Machine-learning estimates, not calculations

Calculations on hexagonal TlInS2(10-10) covered by body-centered cubic Ta(110) with ML-predicted r2SCAN+rVV10 (remark: this method failed a lab check: work of separation) yield a work of separation W_sep of 2.12 J/m2.
With ML-predicted r2SCAN+rVV10, we obtain for Fm-3m Cu(110) on P6/mmm YGa2(0001) a work of separation W_sep of 3.06 J/m2.
With ML-predicted r2SCAN+rVV10, we obtain for α-Ga(100) covered by tetragonal Ti4O5(101) a work of separation W_sep of 2.64 J/m2.
Calculations on orthorhombic BaNb2O6(010) covered by orthorhombic Ti6Ge5(010) with ML-predicted r2SCAN+rVV10 (remark: this method failed a lab check: work of separation) yield a work of separation W_sep of 1.19 J/m2.
With ML-predicted r2SCAN+rVV10, we obtain for orthorhombic Ni3B(010) covered by body-centered cubic Mo(111) a work of separation W_sep of 5.26 J/m2.
With ML-predicted r2SCAN+rVV10, we obtain for P3121 IrGe4(10-10) on Fm-3m CaS(100) (remark: this method failed a lab check: work of separation) a work of separation W_sep of 0.69 J/m2.
With ML-predicted r2SCAN+rVV10, we obtain for Im-3m Fe(100) on P63/mmc PdTe(10-10) a work of separation W_sep of 2.14 J/m2.
With ML-predicted r2SCAN+rVV10, we obtain for P6/mmm SrAg5(10-10) on P42/mnm GeO2(100) (remark: this method failed a lab check: work of separation) a work of separation W_sep of 1.37 J/m2.
Calculations on P4/mmm TaRu(111) on Pm-3m ErMg(100) with ML-predicted r2SCAN+rVV10 yield a work of separation W_sep of 3.97 J/m2.
Calculations on Fm-3m LiCl(100) on Pm-3m K3AuO(110) with ML-predicted r2SCAN+rVV10 yield a work of separation W_sep of 0.25 J/m2.
With ML-predicted r2SCAN+rVV10, we obtain for Fm-3m Ag(100) on Pmmn RuB2(110) a work of separation W_sep of 2.54 J/m2.
With ML-predicted r2SCAN+rVV10, we obtain for TiO2(112) [I4_1/amd] covered by hexagonal Hf5Si3(10-10) (remark: this method failed a lab check: work of separation) a work of separation W_sep of 2.44 J/m2.
Calculations on orthorhombic FeP2(010) covered by hexagonal K3P(0001) with ML-predicted r2SCAN+rVV10 yield a work of separation W_sep of 0.78 J/m2.
Calculations on orthorhombic perovskite NdScO3(100) covered by orthorhombic LaGaO3(001) with ML-predicted r2SCAN+rVV10 yield a work of separation W_sep of 3.02 J/m2.
Calculations on orthorhombic Sr3GeO(010) covered by tetragonal MoO2(001) with ML-predicted r2SCAN+rVV10 (remark: this method failed a lab check: work of separation) yield a work of separation W_sep of 2.05 J/m2.
With ML-predicted r2SCAN+rVV10, we obtain for Pt(001)/LaAlO3(10−14) (remark: this method failed a lab check: a work of adhesion's change between two substrates) a work of separation W_sep of 1.56 J/m2.
Calculations on MgCu2-type ScNi2(110) covered by CsCl-type VTc(110) with ML-predicted r2SCAN+rVV10 yield a work of separation W_sep of 4.62 J/m2.
With ML-predicted r2SCAN+rVV10, we obtain for I4/mmm VNi3(112) on Fm-3m Cu(100) a work of separation W_sep of 3.91 J/m2.
With ML-predicted r2SCAN+rVV10, we obtain for orthorhombic SrZrO3(001) covered by orthorhombic Ag2SiO3(010) a work of separation W_sep of 1.34 J/m2.
Calculations on Immm V3B4(001) on R-3m KPrS2(10-14) with ML-predicted r2SCAN+rVV10 (remark: this method failed a lab check: work of separation) yield a work of separation W_sep of 1.42 J/m2.
With ML-predicted r2SCAN+rVV10, we obtain for tetragonal TaO2(100) covered by body-centered cubic Li(100) a work of separation W_sep of 1.33 J/m2.
Calculations on tetragonal Mo2N(101) covered by face-centered cubic Al(111) with ML-predicted r2SCAN+rVV10 yield a work of separation W_sep of 4.51 J/m2.
With ML-predicted r2SCAN+rVV10, we obtain for orthorhombic TiSi(210) covered by tetragonal Mo5Si3(100) a work of separation W_sep of 3.88 J/m2.
Calculations on CrB-type TaB(111) covered by hexagonal ScB2(11-20) with ML-predicted r2SCAN+rVV10 yield a work of separation W_sep of 4.14 J/m2.
Calculations on In(101)/quartz-structured GeO2(0001) with ML-predicted r2SCAN+rVV10 (remark: this method failed a lab check: a work of adhesion's change between two substrates) yield a work of separation W_sep of 0.37 J/m2.
Calculations on CsCl-type TbMg(110) covered by Cu3Au-type HfIr3(100) with ML-predicted r2SCAN+rVV10 yield a work of separation W_sep of 4.26 J/m2.
Calculations on orthorhombic Sr3Sn2O7(100) covered by tetragonal InGaAs2(112) [zincblende (110)] with ML-predicted r2SCAN+rVV10 yield a work of separation W_sep of 0.51 J/m2.
Calculations on tetragonal BaWO4(001) covered by cubic VN(100) with ML-predicted r2SCAN+rVV10 (remark: this method failed a lab check: work of separation) yield a work of separation W_sep of 0.66 J/m2.
Calculations on hexagonal AlN(0001)A covered by trigonal CaZn2As2(0001) with ML-predicted r2SCAN+rVV10 yield a work of separation W_sep of 1.94 J/m2.
Calculations on P6/mmm ThNi2(0001) on P63/mmc Nb2GaC(0001) with ML-predicted r2SCAN+rVV10 yield a work of separation W_sep of 4.98 J/m2.
With ML-predicted r2SCAN+rVV10, we obtain for CuPd(110)/CaO(001) (remark: this method failed a lab check: a work of adhesion's change between two substrates) a work of separation W_sep of 1.11 J/m2.
With ML-predicted r2SCAN+rVV10, we obtain for orthorhombic Pd2B(110) covered by monoclinic Ir4Si5(001) a work of separation W_sep of 2.92 J/m2.